Predictions of a model fitted to DFT for materials that may not exist.

ML-r2SCAN run on BaMg5As4 (space group P-3m1), at 300 K finished: tunnelling percent of conductivity = 14.1
ML-r2SCAN run on Mg3Co3As4O16 (space group #2), at T = 300 K finished: tunnelling percent of conductivity = 12.7